Estimated by a model fitted to DFT

* film of P2_13 CoSi(110) on R-3m RbHoO2(10-14): ML-estimated r2SCAN+rVV10 (remark: this method failed a lab check: work of separation) work per unit area to separate the interface into two free surfaces 1 J m-2
* F-43m ZnSe(100) on I4mm Pb2ZrTiO6(110) [perovskite (100)]: ML-estimated r2SCAN+rVV10 work per unit area to separate the interface into two free surfaces 1.1 J m-2
* Fm-3m NdTe(100) on Fm-3m LiCl(100): ML-estimated r2SCAN+rVV10 (remark: this method failed a lab check: work of separation) work per unit area to separate the interface into two free surfaces 0.3 J m-2
* P63/mmc Ti3SiC2(0001) on P63/mmc Hf(0001): ML-estimated r2SCAN+rVV10 work per unit area to separate the interface into two free surfaces 5.2 J m-2
* film of P-3m1 Ti2O(0001) on P-6m2 GaSe(0001): ML-estimated r2SCAN+rVV10 (remark: this method failed a lab check: work of separation) work per unit area to separate the interface into two free surfaces 1.5 J m-2
* film of P6_3/mmc Cr2AlC(0001) on Cmcm BaPd(010): ML-estimated r2SCAN+rVV10 work per unit area to separate the interface into two free surfaces 1.5 J m-2
* film of R-3m As(0001) on R-3m KYS2(10-14): ML-estimated r2SCAN+rVV10 (remark: this method failed a lab check: work of separation) work per unit area to separate the interface into two free surfaces 0.3 J m-2
* Cu(001)/LiCl(110) interface: ML-estimated r2SCAN+rVV10 (remark: this method failed a lab check: a work of adhesion's change between two substrates) reversible work per unit area to separate the interface into two free surfaces 0.6 J m-2
* P63/mmc Ru(10-10) on C2/c BiO2(001): ML-estimated r2SCAN+rVV10 (remark: this method failed a lab check: work of separation) work per unit area to separate the interface into two free surfaces 2.9 J m-2
* P4/mcc TaTe4(110) on I-4 BAsO4(100): ML-estimated r2SCAN+rVV10 (remark: this method failed a lab check: work of separation) work per unit area to separate the interface into two free surfaces 0.3 J m-2
* P-6m2 TaN(11-20) on Fm-3m Ir2P(111): ML-estimated r2SCAN+rVV10 work per unit area to separate the interface into two free surfaces 3.6 J m-2
* film of R-3m PtCoO2(0001) on I4/mmm CsAuCl3(001): ML-estimated r2SCAN+rVV10 (remark: this method failed a lab check: work of separation) work per unit area to separate the interface into two free surfaces 0.6 J m-2